Estimated by a model fitted to DFT

[surrogate r2SCAN+rVV10] CsCl-type ErMg (110) deposited on cubic RuSi (110) (remark: this method failed a lab check: work of separation): work of separation = 3.39 J/m²
[surrogate r2SCAN+rVV10] cubic K2SiF6 (110) deposited on orthorhombic BaSiN2 (010): work of separation = 0.37 J/m²